Crystal & Symmetry & Method & D(E_F) [per eV per atom] \\
\hline
Pd8Zn7 & Immm & ML-r2SCAN meta-GGA & 0.24 \\
Ce10Y5Sb12S3 & Immm & ML-r2SCAN+rVV10 & 0.51 \\